Estimates, from a fitted model

Each compound, then its ML-estimated thermal conductivity κ [W/m·K]
Sc<sub>0.48</sub>Al<sub>0.52</sub>N | 14.5
monoclinic TbY<sub>3</sub>S<sub>6</sub> [P2<sub>1</sub>/m, monoclinic] | 1.76
Cs<sub>3</sub>VGePtSe<sub>8</sub> | 0.479
LiY<sub>0.7</sub>Lu<sub>0.3</sub>F<sub>4</sub> | 4.32
ZnSiSb<sub>2</sub> | 12.8
CeFeAs<sub>2</sub> | 3.07
Cs<sub>5</sub>ZrAs<sub>3</sub> | 0.57
PrMg<sub>2</sub>Bi<sub>2</sub> | 3.67
Na3ZrCrTeO8 | 2.19
Ca<sub>4</sub>B<sub>3</sub>GdS<sub>10</sub> | 1.24
NbCu<sub>3</sub>Te<sub>3.5</sub>Se<sub>0.5</sub> | 2.25
CrSbTe<sub>2</sub>O | 1.19
Eu<sub>5</sub>Al<sub>2</sub>Sb<sub>6</sub> | 1.25
LiBiTe2 | 0.70
orthorhombic Sr<sub>0.8</sub>Ca<sub>0.2</sub>SO<sub>4</sub> [Cmcm, orthorhombic] | 2.00
Na<sub>6</sub>Si<sub>2</sub>S<sub>7</sub> | 1.41
triclinic Al<sub>2</sub>GeO<sub>5</sub> [P-1, triclinic] | 10.7
GeTe<sub>5</sub> | 3.38
Y<sub>2</sub>Fe<sub>2</sub>S<sub>2</sub>O<sub>3</sub> | 3.10
KAu<sub>3</sub>Se<sub>0.8</sub>S<sub>1.2</sub> | 0.65
InAs3 | 1.74
Zr<sub>3</sub>Se<sub>4</sub>Cl | 3.19
CsInO<sub>2</sub> | 3.02
BaGe<sub>2</sub>O<sub>5</sub> | 2.95
BaNiSb | 11.7
LaF<sub>1.2</sub>H<sub>1.8</sub> | 3.82
Ta<sub>3</sub>O<sub>4</sub>Cl | 4.96
Cs<sub>2</sub>ZnS<sub>2</sub> | 0.82
Li2ZnSnO4 | 6.3
Ag2ZrTeO6 | 2.17
Sc<sub>0.8</sub>Yb<sub>1.2</sub>Si<sub>2</sub>O<sub>7</sub> | 4.39
BaCS<sub>3</sub> | 1.08